Within ML-r2SCAN+rVV10 with HSE06 band edges, tin tungstate (010)/gadolinium tantalate (001) (remark: 4f levels left out) is found to have a valence band offset (SnWO4 relative to GdTaO4) of 2.8 eV.
Co2IrSi (F-43m) was studied in ML-DFT-r2SCAN, where its heat of formation equals -0.3 eV per atom.
Within ML-DFT-HSE06, ScGe39AsTe8Se31 (P-1, triclinic) is found to have a predicted band gap Eg of 0.9 eV.
Within ML-DFT-r2SCAN, a rhenium/β-Ga2O3(100) Schottky junction is found to have an interface energy E_int of 2.4 J/m².
Within ML-HSE06 + spin-orbit coupling, the Si0.25Ge0.75/In0.0625Al0.8125Ga0.125As heterojunction, pseudomorphic on Si0.96875Ge0.03125(001) (remark: this method failed a lab check) is found to have a valence band offset (Si0.25Ge0.75 relative to In0.0625Al0.8125Ga0.125As) of 0.8 eV.
Within ML-DFT-HSE06, Zn2NiTeO6 (C2/m, monoclinic) is found to have a high-frequency relative permittivity of 3.9.
BaCu2Se2(101) with a Ni3Ge(100) overlayer was studied in ML-r2SCAN+rVV10 with HSE06 band edges (remark: this method failed a lab check), where its n-type SBH equals 0.9 eV.
Within ML-DFT-r2SCAN, a (001) slab of KCuC2 (P42/mmc, tetragonal) (from the bulk band edges) is found to have an ionization energy of 3.1 eV.
lithium indium molybdate (P21/c, monoclinic) was studied in ML-DFT-r2SCAN, where its average electron effective mass equals 5 m₀.
Within ML-HSE06 + spin-orbit coupling, the AlAs0.9375P0.0625/GaP0.75Sb0.25 heterojunction, pseudomorphic on GaAs(110) (remark: this method failed a lab check) is found to have a conduction band offset (GaP0.75Sb0.25 relative to AlAs0.9375P0.0625) of 0.2 eV.
TiGa6Mo2N10 (P-6m2, hexagonal) was studied in ML-DFT-r2SCAN, where its incompressibility equals 225 GPa.
Within ML-DFT-r2SCAN, Sr15HgSn8O32 (Pm, monoclinic) is found to have an effective mass of a hole (m*h) of 5 m₀.
the a-Ga0.8Mg0.2O1.4/gallium nitride insulator-semiconductor interface was studied in ML-r2SCAN with hybrid band edges (remark: a learned potential made the glass; this method failed a lab check), where its ΔEc (Ga0.8Mg0.2O1.4 relative to GaN) equals 0.5 eV.
amorphous Ta47Y34K19 oxide was studied in ML-r2SCAN with HSE06's shift (remark: a learned potential made the glass; this method failed a lab check), where its predicted E_Tauc equals 5.0 eV.
the interface between lead(111) and Al2SiO5(101) was studied in ML-r2SCAN+rVV10 with HSE06 band edges, where its n-type SBH equals 2.5 eV.
ZnSrGa4O8 (Imm2, orthorhombic) was studied in ML-DFT-r2SCAN, where its high-frequency relative permittivity equals 3.3.
Bi(0001) on CdF2(111) (fluorite structure) was studied in ML-r2SCAN+rVV10 with HSE06 band edges, where its n-type SBH equals 0.5 eV.
Within ML-r2SCAN and r2SCAN+rVV10, CsKTl2Cl4 (C2) is found to have a low-frequency dielectric constant of 10.
amorphous Si45Al29Y26 oxynitride with 40% N was studied in ML-r2SCAN+rVV10 (remark: a learned potential made the glass), where its formation energy equals -2.5 eV per atom.
Within ML-r2SCAN with HSE06 band edges, an Er5Si3/O-terminated diamond(110) Schottky junction (remark: this method failed a lab check; 4f levels left out) is found to have an n-type SBH of 3.1 eV.
amorphous Zr47C32N21 at 2.117 g/cm³ was studied in ML-r2SCAN+rVV10 (remark: a learned potential made the glass), where its formation energy equals -1.0 eV per atom.
bismuth tungstate (P42/mnm, tetragonal) was studied in ML-r2SCAN+U (remark: without LO-TO splitting), where its highest Γ-point phonon frequency equals 812 cm⁻¹.
Within ML-DFT-HSE06, Ba_La in BaLaAgTe3 (P21/m, monoclinic) (remark: further charges may be stable) is found to have a charge-state transition level (0/1-) referenced to the VBM of 0.0 eV.
SrAl3SiP5 (P21) was studied in ML-DFT-r2SCAN, where its heat of formation equals -0.7 eV per atom.